Approximate values: calculated results with some random noise added.

Note that the approximate HSE06 (0 0 1) in-plane migration barrier for C migration by the interstitial mechanism in InGaAs2 (P-4m2, ordered zinc-blende, charge 0, unpaired electrons: 2) (remark: The search reached its limit of time before it had tried every likely hop, so a lower path is likelier than usual; In r2SCAN, with 0 unpaired electrons, a form that isn't compact lies up to 0.2 eV below the one that the barrier counts from; In r2SCAN, at the highest saddle, a mostly filled level lies 0.22 eV above the host's conduction edge, so with that method's gap the defect may not hold this charge there; In HSE06 the form with 0 unpaired electrons is 0.08 eV lower, and its own barrier is 0.68 eV) is 0.82 eV.
For reference, the approximate r2SCAN migration energy (E_m) for three-dimensional transport for Ni migration by the interstitial mechanism in Cu2O (Pn-3m, cuprite, charge 0) (remark: At the highest saddle the closed shell isn't the lowest electronic state) is 0.05 eV.
For the Cd–vacancy pair moving on the Zn sublattice in zinc-blende ZnS (F-43m, charge state -2), the migration energy (E_m) for three-dimensional transport at the approximate r2SCAN level of theory is about 1.5 eV.
If you need the migration barrier along [0 0 1] for interstitial Ta (Taᵢ) diffusion in polar orthorhombic HfO₂ (Pca2₁, charge state +2, unpaired electrons: 1) (remark: r2SCAN's barrier changed by +0.33 eV from the smaller supercell to the larger, so it may not be converged in the cell's size), approximate HSE06 gives 2.7 eV.
With the approximate HSE06 functional, the migration energy (E_m) for three-dimensional transport for interstitial S (Sᵢ) diffusion in bixbyite Sc₂O₃ (Ia-3, charge state +2) works out to 1.33 eV.
Question: For H migration by the interstitial mechanism in SnO2 (P42/mnm, rutile, charge +1), what is the migration barrier along [0 0 1] in approximate r2SCAN? Answer: about 1.2 eV.
